Within ML-r2SCAN with HSE06 band edges, Mg2La on β-Ga2O3(-201) (remark: this method failed a lab check) is found to have an electron barrier of -0.3 eV.
The (0001) surface of Mn3TiO8 in R-3m was studied in ML-r²SCAN, where its ionization energy equals 8.3 eV.
YMnNbTe₂O₁₀ in No. 8 was studied in ML-r2SCAN+U, where its shear modulus equals 52 GPa.
Within ML-r²SCAN, a (110)-oriented surface of K₂CoSi₃O₈ in No. 2 is found to have a surface energy of 0.6 J/m2.